Machine-learning estimates, not calculations

formula & theory & W$_{sep}$ [J m-2] \\
\hline
Pnma Sb$_{2}$Se$_{3}$(101)/I4/mmm Tb$_{2}$O$_{2}$Te(103) stack & surrogate r2SCAN+rVV10 & 0.5 \\